Estimated by a model fitted to DFT

| formula | space group | system | method | migration barrier [eV] |
|---|---|---|---|---|
| zinc-blende BAs | - | bismuth diffusing interstitially, q = +1 | ML-estimated HSE06 hybrid DFT | 1.89 |
| diamond-cubic Ge | - | germanium-vacancy-assisted migration of germanium-site silicon, q = 0 | ML-predicted r2SCAN meta-GGA | 1.24 |
| corundum Al2O3 | - | nitrogen diffusing interstitially, q = -1 | ML-predicted HSE06 hybrid DFT | 1.84 |
| zinc-blende GaSb | - | molybdenum diffusing interstitially, q = +2 | ML-predicted r2SCAN meta-GGA | 0.96 |
| BN | F-43m | Li migration by the vacancy mechanism, zinc-blende, on B's site, paired with a vacancy of B, charge -5 | surrogate HSE06 hybrid DFT | 3 |
| W | Im-3m | Fe migration by the vacancy mechanism, bcc, on W's site, paired with a vacancy of W | surrogate r2SCAN meta-GGA | 1.9 |
| fluorite-type CaF2 | - | tin diffusing interstitially, q = +4 | estimated HSE06 hybrid DFT | 2.59 |
| α-quartz GeO2 | - | phosphorus diffusing interstitially, q = +3 | ML-r2SCAN meta-GGA | 1.69 |